Machine-learning estimates, not calculations

ML-estimated HSE06 run on AlAs, vanadium interstitial defect paired with a molybdenum-on-aluminum substitution finished: pair binding energy for Mo_Al (q = +1) + vanadium_i (q = +1) -> (Mo_Al–vanadium_i) (q = +2) (> 0 is attractive) = 0.23 eV
ML-HSE06 run on α-quartz GeO2 in P3121, #152, fluorine interstitial defect paired with an iron-on-germanium substitution finished: pair binding energy for Fe_Ge (q = +1) + F_i (q = 0) -> (Fe_Ge–F_i) (q = +1) (> 0 is attractive) = 1.06 eV
ML-predicted HSE06 run on beta-Si3N4 in P63/m, #176, iron interstitial defect paired with a lanthanum-on-silicon substitution finished: pair binding energy for La_Si (q = 0) + Fe_i (q = +2) -> (La_Si–Fe_i) (q = +2) (> 0 is attractive) = 1.67 eV
ML-estimated HSE06 run on InGaZnO4 in P2/m, Na on In's site next to Nb on Ga's site, an ordered alloy finished: pair binding energy for neutral pair from neutral constituents (> 0 is attractive) = 5.87 eV
estimated HSE06 run on HfO2 in Pca21, I on O's site next to interstitial C finished: pair binding energy for I_O (q = +1) + C_i (q = 0) -> (I_O–C_i) (q = +1) (> 0 is attractive) = 0.5 eV
ML-predicted HSE06 run on α-Al2O3, hydrogen interstitial defect paired with a sulfur-on-oxygen substitution finished: pair binding energy for S_O (q = +2) + H_i (q = +1) -> (S_O–H_i) (q = +3) (> 0 is attractive) = -0.28 eV
ML-predicted HSE06 run on AlN, zinc-on-aluminum substitution paired with an arsenic-on-nitrogen substitution finished: pair binding energy for neutral pair from neutral constituents (> 0 is attractive) = 1.63 eV
ML-HSE06 run on zinc-blende GaSb in F-43m, Si on Sb's site next to interstitial F finished: pair binding energy for neutral pair from neutral constituents (> 0 is attractive) = 0.87 eV
estimated HSE06 run on GaN, titanium-on-gallium substitution paired with a lithium-on-gallium substitution finished: pair binding energy for neutral pair from neutral constituents (> 0 is attractive) = 3.07 eV
surrogate HSE06 run on ZnTe in F-43m, Y on Zn's site next to interstitial Li finished: pair binding energy for Y_Zn (q = +1) + Li_i (q = +1) -> (Y_Zn–Li_i) (q = +2) (> 0 is attractive) = -0.16 eV
estimated HSE06 run on 4H-SiC in P63mc, Sc on Si's site next to interstitial H finished: pair binding energy for Sc_Si (q = -1) + H_i (q = +1) -> (Sc_Si–H_i) (q = 0) (> 0 is attractive) = 1.69 eV
surrogate HSE06 run on monoclinic ZrO2, fluorine interstitial defect paired with a boron-on-zirconium substitution finished: pair binding energy for B_Zr (q = -1) + F_i (q = -1) -> (B_Zr–F_i) (q = -2) (> 0 is attractive) = 0.42 eV
estimated HSE06 run on wurtzite ZnO in P63mc, Cu on Zn's site next to Te on O's site finished: pair binding energy for Cu_Zn (q = +1) + Te_O (q = +2) -> (Cu_Zn–Te_O) (q = +3) (> 0 is attractive) = 0.82 eV
surrogate HSE06 run on anatase TiO2, manganese interstitial defect paired with a fluorine-on-oxygen substitution finished: pair binding energy for F_O (q = +1) + Mn_i (q = +5) -> (F_O–Mn_i) (q = +6) (> 0 is attractive) = -0.52 eV
ML-HSE06 run on HfSiO4 in I41/amd, Mo on Si's site next to Y on Hf's site finished: pair binding energy for Mo_Si (q = -2) + Y_Hf (q = -1) -> (Mo_Si–Y_Hf) (q = -3) (> 0 is attractive) = -0.44 eV
ML-HSE06 run on 2H-WS2 in P63/mmc, C on S's site next to F on S's site finished: pair binding energy for n-type limit, EF = Ec (> 0 is attractive) = 0.74 eV
ML-HSE06 run on h-BN in P63/mmc, #194, gallium-on-boron substitution paired with boron on the nitrogen site finished: pair binding energy for EF = Ev + Eg/2 (> 0 is attractive) = 0.66 eV
estimated HSE06 run on GaAs, beryllium interstitial defect paired with a phosphorus-on-gallium substitution finished: pair binding energy for n-type limit, EF = Ec (> 0 is attractive) = 1.19 eV
ML-estimated HSE06 run on cubic Y2O3 in Ia-3, Sc on Y's site next to Sn on Y's site finished: pair binding energy for Sc_Y (q = 0) + Sn_Y (q = +1) -> (Sc_Y–Sn_Y) (q = +1) (> 0 is attractive) = 0.15 eV
estimated HSE06 run on Si, substitutional gold paired with substitutional aluminum finished: pair binding energy for Al_Si (q = -1) + Au_Si (q = +1) -> (Al_Si–Au_Si) (q = 0) (> 0 is attractive) = 1.14 eV
estimated HSE06 run on cubic ZnS, sulfur interstitial paired with a hafnium-on-zinc substitution finished: pair binding energy for neutral pair from neutral constituents (> 0 is attractive) = 1.39 eV
surrogate HSE06 run on rutile SnO2 in P42/mnm, Si on Sn's site next to Si on Sn's site finished: pair binding energy for neutral pair from neutral constituents (> 0 is attractive) = 0.27 eV
surrogate HSE06 run on hexagonal La2O3 in P-3m1, Al on La's site next to P on O's site finished: pair binding energy for EF = Ev + Eg/2 (> 0 is attractive) = 1.18 eV
ML-HSE06 run on cubic diamond (C), substitutional sulfur paired with substitutional calcium finished: pair binding energy for Ca_C (q = -1) + S_C (q = +2) -> (Ca_C–S_C) (q = +1) (> 0 is attractive) = 4.53 eV
ML-HSE06 run on HfZrO4 in Pc, Mg on Hf's site next to interstitial N, an ordered alloy finished: pair binding energy for Mg_Hf (q = -2) + N_i (q = +1) -> (Mg_Hf–N_i) (q = -1) (> 0 is attractive) = 0.97 eV
surrogate HSE06 run on Ge, substitutional antimony paired with substitutional beryllium finished: pair binding energy for EF = Ev + Eg/2 (> 0 is attractive) = 0.76 eV
surrogate HSE06 run on zinc-blende SiGe in F-43m, In on Ge's site next to Sn on Si's site, an ordered alloy finished: pair binding energy for In_Ge (q = -1) + Sn_Si (q = 0) -> (In_Ge–Sn_Si) (q = -1) (> 0 is attractive) = -0.04 eV
ML-HSE06 run on beta-Ga2O3 in C2/m, #12, nitrogen-on-oxygen substitution paired with a molybdenum-on-gallium substitution finished: pair binding energy for Mo_Ga (q = 0) + N_O (q = -1) -> (Mo_Ga–N_O) (q = -1) (> 0 is attractive) = 0.08 eV
surrogate HSE06 run on 2H-WSe2, potassium interstitial defect paired with a phosphorus-on-selenium substitution finished: pair binding energy for EF = Ev + Eg/2 (> 0 is attractive) = 0.52 eV
estimated HSE06 run on cubic BAs, phosphorus-on-boron substitution paired with an indium-on-boron substitution finished: pair binding energy for In_B (q = 0) + P_B (q = +1) -> (In_B–P_B) (q = +1) (> 0 is attractive) = -0.01 eV
surrogate HSE06 run on MgO, sodium-on-magnesium substitution paired with an iodine-on-oxygen substitution finished: pair binding energy for I_O (q = +3) + Na_Mg (q = 0) + h⁺ -> (I_O–Na_Mg) (q = +4) (> 0 is attractive) = 1.78 eV